Estimates, from a fitted model

# ML-estimated elastic modulus [GPa]; ML-estimated incompressibility [GPa]
GaSb0.06As0.94: 108 72
Br2CO: 10.8 7.1
GaCrNi: 167 144
Ni0.96Mg0.04B2: 301 231
Sc1.38Yb0.62Si2S7: 66 54
SrZnP: 94 58
Al2Nb3H3O9: 231 150
W0.8Mo0.2: 391 305
HfC0.485Ge0.485: 247 190
P63/mmc Ti0.95In0.05: 119 105
Pm-3m Ti3CRh: 246 183
LaSc2NbO7: 197 139
NiTiSi2: 243 155
Ti0.36Yb0.64B2: 348 195
Rh2O: 148 224
Ti0.96In0.04: 120 105